About these data: all values are estimated by a machine-learned model of the named method and are neither calculated nor measured. Some random noise has been added.

Estimated hybrid DFT (HSE06) puts the pairing energy (neutral defects, positive if bound) for an interstitial cobalt atom adjacent to ruthenium incorporated on the tin sublattice (Coᵢ–Ru_{Sn}) in cassiterite (tin dioxide) at about 2.3 eV.
The estimated DFT (r2SCAN) energy of segregation (dopant at the optimal interface site minus dopant in the semiconductor) for an interface between Zr₂Si and SiGe(001) containing the Mn_i defect (remark: an idealized interface) is about -1.65 eV.
The estimated DFT (r2SCAN) functional places the relaxed separation work (lower of the values for leaving the impurity on the film or on the substrate) for a layer of Rh(111) on a substrate of Li₃PO₄(110) (lithiophosphate type) with 3.9 B atoms per square nanometre sandwiched between them (remark: not checked against measurements) at 0.71 J m⁻².
The value we adopt for the estimated hybrid DFT (HSE06) complex binding energy for neutral pair from neutral constituents (positive means attraction) of a vacancy–nitrogen defect pair (Va_O–N_i) in ceria (CeO2) (Fm-3m, no. 225) is about 4.3 eV.
Result for a complex of substitutional P on the O site and Fe in an interstitial position in monoclinic Ga₂O₃, estimated hybrid DFT (HSE06) level, association energy for neutral defects (energy cost of separating the pair): about 1.75 eV.
If estimated DFT (r2SCAN) is used for substitutional Zn in the interfacial region of ScGa/SiGe(110) (remark: an idealized interface), the resulting interface segregation energy is -1.35 eV.
The estimated DFT (r2SCAN) value of the segregation energy (energy change on moving the dopant from inside the semiconductor to its most stable interface site) for the LaSi₂/Ge(001) interface with the Li_i defect (remark: an idealized interface) is -0.67 eV.
The estimated r²SCAN+rVV10 data give the work of separation (relaxed, with the impurity staying on whichever surface gives the lower energy) for W(110) on WO₂(111) (tugarinovite type) with 3.6 Al atoms per square nanometre trapped beneath the film (remark: this method has passed no lab check, and failed one on pairs that react) as about 2.2 J m⁻².
The estimated hybrid DFT (HSE06) data give the binding energy (energy released on pairing) for neutral defects for nitrogen replacing sulfur adjacent to a carbon interstitial in zinc-blende ZnS as about 3.99 eV.
Property: binding energy of the complex (neutral defects, positive = bound); system: interstitial Co next to interstitial vanadium in InGaZnO4 (P2/m, an ordered alloy); estimated hybrid DFT (HSE06) value: about 1.0 eV.
The relaxed separation work (lower of the values for leaving the impurity on the film or on the substrate) obtained with estimated DFT (r2SCAN) for a layer of Ru(0001) on a substrate of GeO₂(0001) (quartz structure) with C at a coverage of 0.69 ML sandwiched between them (remark: not checked against measurements) is about 0.0 J m⁻².
